Estimated by a model fitted to DFT

- lithium metatantalate (LiTaO₃) [R3c, no. 161], diffusion of interstitial tin, rhombohedral, 4+ charge state: ML-r2SCAN meta-GGA migration barrier 3.1 eV
- gallium sesquioxide (Ga₂O₃) [C2/m, no. 12], diffusion of interstitial palladium, β-phase, neutral charge state: estimated r2SCAN meta-GGA migration barrier 0.31 eV
- zinc monoselenide (ZnSe) [F4̄3m, no. 216], diffusion of selenium-site bromine via selenium vacancies, zinc-blende, 3+ charge state: estimated HSE06 hybrid DFT migration barrier 1.52 eV
- germanium(IV) oxide (GeO₂) [P4₂/mnm, no. 136], diffusion of interstitial niobium, rutile, 5+ charge state: ML-estimated HSE06 hybrid DFT migration barrier 1.59 eV
- cadmium(II) telluride (CdTe) [F4̄3m, no. 216], diffusion of interstitial zirconium, zinc-blende, 3+ charge state: ML-predicted HSE06 hybrid DFT migration barrier 1.37 eV
- SnO [P4/nmm], Y migration by the interstitial mechanism, tetragonal, charge +3: ML-predicted r2SCAN meta-GGA migration barrier 1 eV
- InGaZnO4 [P2/m], P migration by the interstitial mechanism, ordered crystalline, charge +1: estimated HSE06 hybrid DFT migration barrier 1.18 eV
- hafnium(IV) silicate (HfSiO₄) [I4₁/amd, no. 141], diffusion of interstitial manganese, zircon-type, 3+ charge state: ML-estimated r2SCAN meta-GGA migration barrier 0.66 eV
- hafnium(IV) oxide (HfO₂) [P2₁/c, no. 14], diffusion of oxygen-site tellurium via oxygen vacancies, monoclinic, 2+ charge state: ML-estimated r2SCAN meta-GGA migration barrier 3.07 eV
- lanthanum aluminium oxide (LaAlO₃) [R3̄c, no. 167], diffusion of interstitial antimony, rhombohedral, 1+ charge state: ML-r2SCAN meta-GGA migration barrier 1.13 eV
- elemental silicon (Si) [Fd3̄m, no. 227], diffusion of interstitial cobalt, diamond-cubic, 2+ charge state: ML-estimated HSE06 hybrid DFT migration barrier 0.69 eV
- zinc monoxide (ZnO) [P6₃mc, no. 186], diffusion of zinc-site zirconium via zinc vacancies, wurtzite, 2- charge state: ML-r2SCAN meta-GGA migration barrier 1.42 eV
- titanium(IV) oxide (TiO₂) [I4₁/amd, no. 141], diffusion of interstitial platinum, anatase, 4+ charge state: ML-r2SCAN meta-GGA migration barrier 1.78 eV
- zinc telluride (ZnTe) [F4̄3m, no. 216], diffusion of interstitial vanadium, zinc-blende, 3+ charge state: estimated r2SCAN meta-GGA migration barrier 1.18 eV
- aluminium arsenide (AlAs) [F4̄3m, no. 216], diffusion of aluminum-site cadmium via aluminum vacancies, zinc-blende, 4- charge state: estimated r2SCAN meta-GGA migration barrier 1.89 eV
- tungsten(IV) selenide (WSe₂) [P6₃/mmc, no. 194], diffusion of interstitial iron, bulk 2H, 2+ charge state: estimated r2SCAN meta-GGA migration barrier 1 eV